Estimates only: a machine-learned model predicted what each named method would give, and no value below is a calculation or measurement. Some random noise has been added.

For one Sc atom in an interstitial position where C₄₉-TiSi₂ meets Ge(111) (remark: an idealized interface), the best-site segregation energy at the ML-DFT (r2SCAN) level of theory is about -1.4 eV.
Going by ML-DFT (r2SCAN), the relaxed work of adhesion for a layer of Pd(111) on a substrate of ZnO(101̄0) (wurtzite structure) with N at 3/4 monolayer coverage sandwiched between them (remark: not checked against measurements) should be 0.16 J/m2.
In the case of a layer of CuPd(110) on a substrate of PtCoO₂(011̄2) (delafossite structure) with H impurities at 5.8e14 cm⁻² sandwiched between them (remark: not checked against measurements), the relaxed work of separation from ML-DFT (r2SCAN) is 1.48 J/m2.
As for an extra Co atom between lattice sites at the interface of Si(110) with an overlayer of Pd (remark: an idealized interface), the interfacial dopant segregation energy with ML-DFT (r2SCAN) comes out at -1.9 eV.
Q: What is the ML-DFT (r2SCAN) dopant segregation energy (best interface site relative to the semiconductor interior, negative if the interface is preferred) for an extra vanadium atom between lattice sites in the interfacial region of TiSi/Ge(111) (remark: an idealized interface)? A: -2.2 eV.
Estimated best-site segregation energy for an interface between TiAl (L10) and SiGe(100) containing one Fe atom in an interstitial position (remark: an idealized interface) (ML-DFT (r2SCAN)): -2.8 eV.
Property: work of separation (relaxed, with the impurity staying on whichever surface gives the lower energy); system: In(101) bonded to ZnO(112̄0) (wurtzite structure) with B at an areal density of 10.3 nm^-2 in between (remark: this method failed a lab check: a work of adhesion's change between two substrates); ML-r2SCAN+rVV10 value: 0.7 J/m2.
The segregation energy (negative when the best interface site is more stable than a site inside the semiconductor) obtained with ML-DFT (r2SCAN) for the N_i defect at the buried interface of Y₂Zr₂O₇-covered Si₃Ge(001) (remark: an idealized interface; a learned potential made the glass) is -1.08 eV.
We consider the Fe-N pair (Fe_i–N_i) in rutile SnO2, for which the ML-hybrid DFT (HSE06) E_bind (energy cost of separating the pair) for neutral pair from neutral constituents is 3.3 eV.
According to ML-hybrid DFT (HSE06), the binding energy (positive if they attract) (between neutral defects) for a defect pair of an interstitial niobium atom and gold replacing nitrogen in disilicon dinitride oxide (Cmc21, No. 36) equals 2.28 eV.
Q: What is the ML-hybrid DFT (HSE06) association energy (neutral defects, positive = bound) for B-site Sc paired with As-site C in zincblende BAs? A: about 1.86 eV.
For the relaxed separation work for the Ru(0001)/PbO(001) (litharge structure) boundary decorated with 1.1e15 atoms/cm² of S (remark: this method failed a lab check: a work of adhesion's change between two substrates), the ML-r2SCAN+rVV10 value is 0.6 J/m2.
Estimated defect-pair binding energy for a defect pair in monolayer MoTe₂ with the B-on-Te substitution next to the Mo vacancy (remark: all defects neutral) (ML-hybrid DFT (HSE06)): about 1.14 eV.
Q: What is the ML-hybrid DFT (HSE06) pair binding energy (neutral defects, positive = bound) for the complex formed by an interstitial Zr atom and substitutional Cu in cubic diamond (C)? A: about 5.93 eV.
